Estimates from a network trained on simulations for materials that may not exist (not simulated directly):

According to ML-DFT-r2SCAN, Sr$_4$Pd$_3$In [Pmm2, no. 25] has a D(E$_F$) with spin-orbit interaction of 0.472 per eV per atom. According to ML-DFT-r2SCAN, GaCe$_3$TiTe$_8$ [R3m, no. 160] has an energy distance to the next-lowest conduction band with the same spin orientation of 0.05 eV. According to ML-DFT-r2SCAN, La$_3$SmTl$_{12}$O$_{24}$ [C2/m, no. 12] has a sub-gap reflectivity R of 0.173. According to ML-r2SCAN+rVV10 with HSE06 band edges, the cubic LaSn$_3$(100)/monoclinic HfO$_2$(11$\bar{1}$) interface (remark: this method failed a lab check) has a hole barrier height of 4.44 eV. At the ML-r2SCAN+rVV10 level, the SrVO$_3$(110)/Rh(001) interface (remark: this method failed a lab check) shows a contact angle of 116 deg. At the ML-r2SCAN+rVV10 level, Cs2Rb12Li4O3 [P63/mmc] shows a minimum plasma frequency of 1.32 eV. At the ML-DFT-r2SCAN level, CaRh$_5$Au$_2$ [Immm, no. 71] shows a figure of merit ρ$_{0λ}$ of 10.3 ×10⁻¹⁶ Ω m². According to ML-DFT-r2SCAN, ordered Hf$_{0.5}$Zr$_{0.5}$Au [Amm2, no. 38] has a minimum Drude plasma frequency over polarization directions of 2.95 eV. According to ML-DFT-r2SCAN, K$_7$GaSbP [C2/m, no. 12] has an E$_{coh}$ (SOC) of 1.86 eV/atom. At the ML-DFT-r2SCAN level, Zn$_3$InScN$_4$ [P6$_3$mc, no. 186] shows a mass per unit volume of 5.90 g/cm³. At the ML-r2SCAN shifted to the HSE06 gap + SOC level, BaCdGeS$_4$ [Ama2, no. 40] shows a direct absorption edge (α = 10 μm⁻¹) of 4.05 eV. At the ML-r2SCAN+U level, MnFe4W3O16 [C2] shows an electron DOS mass m$_{de}$ of 9.5 m_0. According to ML-DFT-r2SCAN, MgPd$_2$Si$_2$ [Fmmm, no. 69] has a D(E$_F$) with spin-orbit interaction of 0.345 per eV per atom. At the ML-DFT-r2SCAN level, Ba$_8$RhRu$_2$Cr [P2/m, no. 10] shows a Poisson's coefficient ν of 0.298. At the ML-r2SCAN+U shifted to the HSE06 gap level, SrNbSi$_2$O$_7$ [C2, no. 5] shows an estimated energy difference ΔE (absorption onset minus band gap) of 0.104 eV. At the ML-DFT-r2SCAN level, Mg$_2$Ga$_2$Al [C2/m, no. 12] shows an intensity reflection coefficient at 650 nm of 64.6 %.